Predictions of a model fitted to DFT for real and hypothetical materials (not first-principles results):

* film of rhombohedral Sb(0001) on hexagonal WSe2(0001): ML-r2SCAN+rVV10 (remark: this method failed a lab check) work of separation 0.29 J/m²
* Au2InAlS4 (I-42m): ML-HSE06 predicted band gap 0.83 eV
* Ba3PaF10 (Cmcm), F and Ba on each other's sites, charge: 0: ML-r2SCAN energy to exchange two nearby atoms 3.62 eV
* P63mc InN(0001)A on P63/mmc MoS2(0001): ML-r2SCAN+rVV10 with HSE06 band edges valence offset (film less substrate) -0.66 eV
* BaNb2O6 (Pbam), W substituting for Nb (W_Nb): ML-r2SCAN with HSE06 band edges (remark: further charges may be stable) transition level above valence band (+1/0) 3.58 eV
* Ni3IrSi4 (Pm), (110) surface: ML-RPBE work function 4.58 eV
* Hf8Ti2As3N9 (P-3), (10-11) surface plane: an ML model of the study of adsorption in HSE06+D4 (starting from r2SCAN's structures) adsorption energy of O by HSE06+D4 -1.30 eV
* non-crystalline Mg0.88Zr0.06Cu0.06: ML-r2SCAN (remark: a learned potential made the glass) density 2.51 g/cm³
* BaAlCu7S6 (I4_1/amd): ML-HSE06 electronic permittivity 6.79
* InCr3Te3 (P6_3/m): ML-r2SCAN+rVV10 mean lattice thermal conductivity with one isotope of each element at 300 K by the Boltzmann equation in r2SCAN 1.01 W/(m K)
* NaTa0.5Sb0.5O3/CaTiO3 heterostructure, strained to SrTiO3 (001): an ML model of a dielectric-dependent hybrid+SOC (remark: this method failed a lab check) electron barrier from the first layer into the second -0.80 eV
* IrB3 (P6_3/mmc), (10-10) surface plane: ML-r2SCAN work function 5.14 eV
* film of trigonal BaMg2P2(10-11) on cubic PbTe(111): ML-r2SCAN+rVV10 (remark: this method failed a lab check) work of separation 0.62 J/m²
* cubic YZn(100) on top of tetragonal AgAlSe2(110): ML-r2SCAN+rVV10 with HSE06 band edges (remark: this method failed a lab check) electron barrier 0.35 eV
* Sc2InSi (Amm2): ML-r2SCAN bulk modulus 84 GPa
* ScSn2 (Fddd), neutral vacancy on the Sn sublattice (V_Sn), Sn-rich: ML-r2SCAN formation energy 1.17 eV
* InGaSb (43.75% In)/InAlSb (68.75% In) heterostructure, strained to In0.25Al0.75Sb (001): ML-HSE06+SOC (remark: this method failed a lab check) hole barrier from the first layer into the second 0.05 eV
* Ba2Ir3O8 (R-3m), (11-20) surface plane: ML-r2SCAN surface energy 0.92 J/m2
* V in the Ni matrix (T = 750 K): ML-r2SCAN free energy of segregation to grain boundaries -0.18 eV
* glassy Ta0.64Ge0.36O2.32: ML-r2SCAN (remark: a learned potential made the glass) static dielectric constant 13.1
* Hg3CdAl2Se2F6 (P-1): ML-HSEsol (remark: without LO-TO splitting) highest zone-center phonon 604 cm-1
* glassy aluminum hafnium oxynitride (Al0.8Hf0.2O1.204N0.264): ML-r2SCAN+rVV10 (remark: a learned potential made the glass) formation energy -2.95 eV/atom
* Fd-3m Lu2Ti2O7(110) on R3m GeTe(11-20): ML-r2SCAN+rVV10 (remark: this method failed a lab check) work of separation 0.46 J/m²
* Sr2ZnAsP (Cmc2_1): ML-r2SCAN+rVV10 bulk modulus 48.4 GPa
* Sr4Dy2NiAl2O11 (Immm), vacancy on the O sublattice (V_O): ML-DD-RSH-CAM (remark: further charges may be stable; 4f levels left out) transition level above valence band (0/-1) 5.02 eV
* glassy Ge0.4Se0.29Sb0.18Te0.13: ML-HSE06 (remark: a learned potential made the glass) predicted gap without tail states 1.41 eV
* Zr4ScCu (I422), (211) surface plane: ML-RPBE adsorption energy of N by RPBE -3.09 eV
* Ba2Pd7 (R-3m): ML-r2SCAN bulk modulus 98 GPa
* Ge5As2S2 (P-3m1), (01-12) surface plane: ML-r2SCAN+rVV10 work function 4.64 eV
* Si0.625Ge0.3125Sn0.0625/Ge heterostructure, strained to GaP (001): ML-HSE06+SOC (remark: this method failed a lab check) electron barrier from the first layer into the second 0.27 eV
* MgMnSe2 (Pm), (001) surface plane: ML-r2SCAN ionization potential 6.13 eV
* Zr3Sb2F6 (Ccce): ML-DD-RSH-CAM with spin-orbit coupling predicted band gap 1.07 eV